Surrogate-model predictions

surrogate r2SCAN+rVV10 gives Cu (001) in contact with X1 oxyorthosilicate-type La$_2$SiO$_5$ ($\bar{1}$01) (remark: this method failed a lab check: a work of adhesion's change between two substrates) a W$_{sep}$ of 1.01 J/m^2. surrogate r2SCAN+rVV10 predicts that a film of A15 Nb$_3$Te (111) on cubic GaP (111)A (remark: this method failed a lab check: work of separation) has a W$_{sep}$ of 3.13 J/m^2. surrogate r2SCAN+rVV10 gives P63/mmc PtSb(10-11) on P6/mmm SrPd5(11-21) a W$_{sep}$ of 2.59 J/m^2. surrogate r2SCAN+rVV10 gives a film of fcc Ag (100) on orthorhombic BaAg$_2$ (011) a W$_{sep}$ of 1.49 J/m^2.